Estimated by a model fitted to DFT

Compound	Symmetry	System	Theory	Result
rutile SnO2	-	Al on Sn's site next to S on O's site	ML-HSE06	binding energy at E_F = the conduction band's bottom 0.34 eV
WS2	P63/mmc	interstitial Ga atom in charge state -1, bulk 2H	ML-estimated r2SCAN	diffusion barrier 1.23 eV
GaN	P63mc	interstitial H atoms in charge state -1, wurtzite	ML-r2SCAN	migration barrier 1.57 eV
zircon-type HfSiO4	-	one F atom in an interstitial position immediately neighbouring Zr occupying one Hf site	ML-predicted HSE06	binding energy (attraction positive) for Zr_Hf(-1) + F_i(-1) → Zr_Hf–F_i(-2) -0.17 eV
zinc-blende InP	-	+2 state of the Ag interstitial	ML-estimated r2SCAN	migration barrier 0.63 eV
β-Si3N4	-	As on N's site next to Sn on Si's site	surrogate HSE06	binding energy (attraction positive) for As_N(+2) + Sn_Si(0) + h⁺ → As_N–Sn_Si(+3) 0.76 eV
3C-SiC	-	1NN complex of Na at a site normally held by Si with one Au atom in place of a host C atom	ML-estimated HSE06	binding energy with the Fermi level at the valence band's top 2.94 eV
HfO2	Pca21	Cr_i defect as a nearest neighbour of an extra N atom between lattice sites	ML-predicted HSE06	complex binding energy, Cr_i(+3) + N_i(+1) → Cr_i–N_i(+4) -0.06 eV